| compound | functional | remark | separation work [J/m²] |
|---|---|---|---|
| film of Pt2Si (101) on CuInTe2 (103) | ML-r²SCAN+rVV10 | this method failed a lab check | 1.39 |